Surrogate-model predictions

| Formula | Symmetry | Case | Functional | Remark | Result |
|---|---|---|---|---|---|
| silicon | - | potassium atom at an interstitial site beside gallium at a silicon site | surrogate HSE06 | - | neutral-state association energy 1.74 eV |
| monoclinic HfO2 | - | B_Hf-F_O pair | estimated HSE06 | - | complex binding energy for total charge +1 0.58 eV |
| cuprite Cu2O | - | Mg on the Cu site beside substitutional Ge on the Cu sublattice | ML-HSE06 | - | neutral binding energy 0.68 eV |
| 3C-SiC | - | complex of a Cu_i interstitial and an extra, interstitial potassium atom | surrogate HSE06 | - | binding energy when E_F lies at the valence band's top -0.18 eV |
| α-quartz SiO2 | P3221 | B on Si's site next to interstitial Fe | ML-predicted HSE06 | shallow levels aren't counted | 0/-1 level, VBM-referenced 5.86 eV |
| α-Al2O3 | - | As replacing an Al atom paired with a Fe interstitial | surrogate HSE06 | shallow levels aren't counted | position of the -1/-2 level above the VBM 6.21 eV |
| AlN | P63mc | migration of interstitial Se, wurtzite, charge 0 | ML-r2SCAN | - | migration barrier 1.3 eV |
| β-Ga2O3 | - | nearest-neighbour configuration of N at an interstitial site and a single Ti atom replacing Ga | ML-HSE06 | shallow levels aren't counted | thermodynamic +1/0 level above the valence band 1.96 eV |
| InGaZnO4 | P2/m | Nb on Zn's site next to interstitial Ga, an ordered alloy | estimated HSE06 | - | binding energy (positive if they attract) (Nb_Zn(+1) + Ga_i(+1) + 2 e⁻ → Nb_Zn–Ga_i(0)) 0.38 eV |
| diamond-cubic Ge | - | one Al atom in place of a host Ge atom in the first coordination shell of K at an interstitial site | surrogate HSE06 | - | fixed-charge binding energy for Al_Ge(-1) + K_i(+1) → Al_Ge–K_i(0) 0.41 eV |
| rutile SnO2 | - | first-neighbour pair formed by Si substituting for Sn and the V_Sn defect | ML-estimated HSE06 | - | binding energy for Si_Sn(0) + v_Sn(-3) → Si_Sn–v_Sn(-3) 0.98 eV |
| C | Fd-3m | complex of Sn on the C site and a N interstitial | estimated HSE06 | - | energy released by the reaction Sn_C(0) + N_i(0) → Sn_C–N_i(0) 0.49 eV |
| hafnon, HfSiO4 | - | Ga_O–V_O pair with charge +1 | surrogate HSE06 | - | energy barrier for diffusion (excluding formation) 3.1 eV |
| wurtzite GaN | P63mc | Ca on Ga's site next to interstitial N | surrogate HSE06 | shallow levels aren't counted | transition level above valence band (+2/+1) 0.87 eV |
| SnO | P4/nmm | mobile interstitial Sb in charge state +3, tetragonal | estimated r2SCAN | - | hopping barrier for long-range diffusion 1.13 eV |
| 2H-MoS2 | P63/mmc | Sc on the Mo sublattice directly beside one Br atom in place of a host S atom | ML-predicted HSE06 | - | neutral-state association energy 2.17 eV |